Machine-learning estimates, not calculations

According to surrogate HSE06, Lu on Hf's site next to Zr on Hf's site in HfO2 (space group Pca21) (remark: shallow levels aren't counted) has a (+/0) charge transition level above the VBM of 0.46 eV.